Estimated by a model fitted to DFT

{"compound": "zinc-blende GaAs", "space_group": "F-43m", "system": "Al on Ga's site next to Al on Ga's site", "method": "ML-estimated HSE06", "fixed-charge binding energy for Al_Ga(0) + Al_Ga(0) → Al_Ga–Al_Ga(0) [eV]": -0.04}